## glassy Ge₁₇As₁₂Sb₂₅Se₄₆ (at.%)
ML-r2SCAN+D3 results
remark: a learned potential made the glass
predicted band gap excluding tail states: 1.34 eV

## titanium aluminide on top of 3C-SiC (110)
ML-DFT (r2SCAN) results
interfacial energy: 1.66 J m⁻²

## Sn₃InPd₁₂ [P4/mmm]
ML-DFT (r2SCAN) results
intraband plasma frequency: 2.94 eV

## crystalline AuZrC₂/amorphous hafnium silicate stack, interfacial oxygen 4.5 nm⁻²
ML-DFT (r2SCAN) results
remark: a learned potential made the glass; this method failed a lab check
effective workfunction Φ_eff: 4.27 eV

## germanium(II) oxide [R3m], Bi-for-Ge substitution, growth conditions giving the lowest defect formation energy
ML-r2SCAN+rVV10 with HSE06 band edges results
remark: further charges may be stable
defect formation energy at mid-gap: 1.41 eV

## Pt₂VTi₅ [P4̄m2]
ML-DFT (r2SCAN) results
intraband plasma frequency: 2.55 eV

## BaMoF8 [P422]
ML-r2SCAN+rVV10 results
hole effective mass: 12.8 m0

## antimony (0001)/K2NiF4-type strontium orthotitanate (001)
ML-r2SCAN+rVV10 results
remark: this method failed a lab check
work of separation (WoS): 0.36 J m⁻²

## RuCuFe₃InZr [P4̄m2]
ML-DFT (r2SCAN) results
E_f: -0.06 eV per atom

## phosphoryl trifluoride [P2₁/c]
ML-r2SCAN+rVV10 results
predicted energy gap: 7.49 eV

## ZrVSi on top of AlGaN₂ (101̄0)
ML-r2SCAN with HSE06 band edges results
remark: this method failed a lab check
φ_Bn: 1.68 eV

## tin monosulfide monolayer/1T-TaS₂ interface
ML-r2SCAN+rVV10 with HSE06 band edges results
remark: this method failed a lab check
φ_Bn: 1.80 eV

## (110) Al₂GeTe surface [I4̄2d], from the bulk band edges
ML-hybrid DFT (HSE06) results
valence band maximum below the vacuum level: 5.22 eV

## Ni₂In₃ (011̄1)/Bi₂GeO₅ (100) interface
ML-r2SCAN+rVV10 with HSE06 band edges results
remark: this method failed a lab check
φ_Bn: 0.58 eV

## Zr₅Si₃ on top of aluminum nitride (0001)
ML-r2SCAN with HSE06 band edges results
remark: this method failed a lab check
φ_Bn: 2.07 eV

## SnHfSi₂O₇ [C2], Nb-for-Hf substitution
ML-hybrid DFT (HSE06) results
remark: further charges may be stable
(0/−) acceptor level above the valence band: 2.62 eV